Machine-learning estimates, not calculations

ML-estimated HSE predicts that Be on Sn's site next to In on Sn's site in α-SnO (P4/nmm) has a binding energy of the complex (Fermi level at the valence band maximum, energy released on pairing) of 0.16 eV. ML-predicted HSE gives a fluorine-on-oxygen substitution complexed with a boron-on-zirconium substitution in ordered Hf0.5Zr0.5O2 (Pc, No. 7) (an ordered alloy) a binding energy of the complex (B_Zr^{•} + F_O^{•} ⇌ (B_Zr–F_O)^{••}, energy released on pairing) of 0.54 eV. ML-estimated HSE gives an oxygen antisite on the hafnium site complexed with an aluminum-on-silicon substitution in hafnon (HfSiO4) a binding energy of the complex (Al_Si′ + O_Hf′′ ⇌ (Al_Si–O_Hf)′′′, energy released on pairing) of 0.14 eV. estimated HSE gives a lithium interstitial complexed with a nitrogen-on-carbon substitution in zinc-blende SiC a binding energy of the complex (N_C^{•} + Li_i^{•} + 2 e⁻ ⇌ (N_C–Li_i)^{×}, energy released on pairing) of -0.25 eV. ML-estimated HSE gives an iron interstitial complexed with a magnesium-on-gallium substitution in InGaZnO4 (P2/m, No. 10) (an ordered alloy) a binding energy of the complex (Fermi level at the conduction band minimum, energy released on pairing) of 0.48 eV. estimated HSE predicts that a tin-on-zinc substitution complexed with a rhenium-on-zinc substitution in wurtzite ZnO has a binding energy of the complex (Re_Zn^{•} + Sn_Zn^{••} ⇌ (Re_Zn–Sn_Zn)^{•••}, energy released on pairing) of -0.82 eV. ML-predicted HSE gives a niobium-on-gallium substitution complexed with a fluorine-on-oxygen substitution in beta-Ga2O3 a binding energy of the complex (Fermi level at the conduction band minimum, energy released on pairing) of 0.02 eV. ML-HSE gives a tin-on-aluminum substitution complexed with a magnesium-on-aluminum substitution in 2H-AlN a binding energy of the complex (Fermi level at the valence band maximum, energy released on pairing) of 0.11 eV.